crystal	symmetry	functional	remark	largest on-site spin moment (sphere-integrated) [Bohr magnetons]
monoclinic Dy3AlFe7Ge7C2	C2	ML-DFT (r2SCAN)	4f moments left out	2.04
ZrTi2Cr	P4/mmm	ML-DFT (r2SCAN)	-	2.55
orthorhombic CaSc2V3O10	Pnnm	ML-r2SCAN+U	-	0.78
BaBi4Cu3S12	Im-3	ML-r2SCAN+U	-	0.39